Estimates, from a fitted model

ML-estimated volume per atom [Å^3]:
C₄SeCl₄ (space group P2₁/c) | 20.4
Li2FeO2 | 9.44
Pt₃As₁₁ | 19.45
Na₂Ba₅P₄O₁₆ | 14.46
GaSb₂Se | 28.3
RbLa₅O₂F₁₀ | 16.47
CRu₀.₃Ti₀.₇ | 10.17
Ba₃AlO | 32.7
Sc₂As₂O₇ | 12.74
LiFeGeClO₄ (space group P2₁/m) | 13.85
Na₂Sr₂Ta₃O₁₀ | 13.31
SmCa2O5 | 13.76
CsTaCrO₆ | 17.21
RbNi4As2PO12 | 12.26
V₂Zn₃TeTi₃O₁₄ | 12.28
AgVH₂I₂O₉ | 12.94
Al₂ZnH₄S₂F₈ | 11.22
CaHgH₁₆Cl₄O₈ | 11.36
Ba₂TbAlO₆ | 14.15
CsHgC₃N₃O₃ | 17.70
HoCd₄B₃O₁₀ | 11.83
HgH4F6BrIO2 | 13.90
CdIn₂Se₃I (space group F4̄3m) | 29.6
RbMgVO₄ | 16.31